ML-r2SCAN predicts that Ba2PtSe (Cmcm) has a predicted band gap of 0.21 eV.